Within ML-r²SCAN+U+rVV10, a (112̄0)-oriented CuZn(OH)₄ surface (P6₁) is found to have a surface energy of 0.71 J m⁻².

Within ML-r2SCAN, the (101) surface of Na2LaAlSe4 (I-42m) is found to have a surface energy of 0.44 J m⁻².